Surrogate-model predictions for real and hypothetical materials (not first-principles results):

ML-r2SCAN+rVV10 with HSE06 band edges predicts that a film of Fe(110) on KBr(001) has an electron barrier of 1.86 eV.
ML-r2SCAN+rVV10 predicts that amorphous Zr54Si27Mg19 oxide (remark: a learned potential made the glass) has a formation energy of -3.36 eV/atom.